Estimates for ideal, clean interfaces

[ML-r²SCAN+rVV10] Mo(100) with an Ir(110) overlayer: work of separation = 5.8 J/m²
[ML-r²SCAN+rVV10] Ag(111) with a Pt2Si(101) overlayer: work of separation = 2.4 J/m²
[ML-r²SCAN+rVV10] SrTiN2(001) with a SbI3(0001) overlayer: work of separation = 0.5 J/m²
[ML-r²SCAN+rVV10] body-centered cubic W(100) with an Ir3Si(101) overlayer: work of separation = 5.7 J/m²